The numbers that follow are not calculations or measurements: all are machine-learned estimates of what the specified method would give. Some random noise has been added.

This section concerns the Al_i defect held at a vacant site bordered by three S in substitutional positions in germanium, whose attachment energy (one extra neutral interstitial joining a neutral cluster, positive if bound) in surrogate HSE06 is 3.5 eV.
Q: What is the surrogate HSE06 pair binding energy for substitutional Cu on the Si site as a nearest neighbour of one F atom in an interstitial position in SiGe, ordered as zinc blende (the real alloy is random) (remark: all defects neutral)? A: about 1.08 eV.
The entry for substitutional Ge on the Si site at the plane of contact between IrO2 (rutile type) and Si(110) (remark: an idealized interface) records the surrogate r2SCAN interface segregation energy (lowest-energy interface site minus semiconductor bulk site) as 0.0 eV.
Checked the surrogate HSE06 pair stabilization energy (energy saved by combining two neutral defects into a neutral complex) for substitutional Br on the S site directly beside H substituting for S in MoS2 (P63/mmc) and got about 1.1 eV.
In surrogate HSE06, the pair binding energy (neutral charge states, negative if unbound) associated with O substituting for Si as a nearest neighbour of In occupying one Ge site in SiGe, ordered as zinc blende (the real alloy is random) is 2.01 eV.
Modelling a defect pair in litharge-type SnO with substitutional Na on the Sn site next to P at a site normally held by O with surrogate HSE06, one finds that the pair binding energy (neutral charge states, negative if unbound) is 0.5 eV.
The entry for an interstitial Cl atom with substitutional P on the La site as its nearest neighbour in La2O3 records the surrogate HSE06 pair binding energy (energy of the isolated neutral defects minus that of the neutral pair) as 3.9 eV.
What does surrogate r2SCAN+rVV10 give for the work of separation after relaxation of the Ta(110)/HfO2(101) (tetragonal zirconia structure) junction incorporating 5.9e14 atoms/cm² of B (remark: this method failed a lab check: a work of adhesion's change between two substrates)? 2.5 J/m².
Note that the surrogate r2SCAN interfacial segregation energy (energy at the preferred interface site, taking the semiconductor interior as zero) for the Sc interstitial at an interface site in the CoSi (FeSi type)/Si(111) stack (remark: an idealized interface) is about -3.37 eV.
Surrogate r2SCAN | Ir(111)/ZrO2(101) (tetragonal zirconia structure) with 4.4e14 atoms/cm² of Cl between film and substrate (remark: not checked against measurements) | relaxed work of separation (impurity left on the energetically preferred surface) | 0.11 J/m2
The surrogate HSE06 prediction for the trapping energy (energy released when the neutral cluster binds one more neutral interstitial) of the W_i defect held at a monovacancy with three C substituted in its first shell in germanium is 5.16 eV.
The table lists the surrogate HSE06 pair binding strength (energy by which the neutral pair lies below its separate neutral constituents) for the 1NN complex of one Mo atom in an interstitial position with H at an interstitial site in germanium as 1.69 eV.
Applied to a single O atom replacing Sb as a nearest neighbour of interstitial C in GaSb, surrogate HSE06 gives the defect binding energy (pair and separate parts all uncharged, positive means bound) as 2.8 eV.
With exchange and correlation described by surrogate r2SCAN, the segregation energy (minimum dopant energy over interface sites minus its energy within the semiconductor) for Mn at an interstitial site where TiIr (relaxed from COD 1523519) meets Ge(001) (remark: an idealized interface) is -2.15 eV.
The surrogate r2SCAN data give the relaxed separation work (lower of the values for leaving the impurity on the film or on the substrate) for Rh(001)/monazite-type LaPO4(010) with S at 3/4 monolayer coverage between film and substrate (remark: not checked against measurements) as 0.1 J/m2.
For the minimum segregation energy (interface minus semiconductor interior, at the most favourable site) for the GdSi/Ge(110) interface with C substituting for Ge (remark: an idealized interface), the surrogate r2SCAN value is about -2.1 eV.
